Surrogate-model predictions for known or invented materials (not first-principles results).

[ML-HSE06] Sn12F12AgBrO3S (P21): estimated band gap with spin-orbit coupling = 2.85 eV
[ML-HSE06] Cs2PtCl3F (Amm2): estimated band gap with spin-orbit coupling = 3.41 eV
[ML-HSE06] Cu6Cd3Ca3Se4S8 (P1): estimated band gap with spin-orbit coupling = 0.07 eV
[ML-HSE06] Ca2Mo3Te4 (Pm-3m): estimated band gap with spin-orbit coupling = 0.19 eV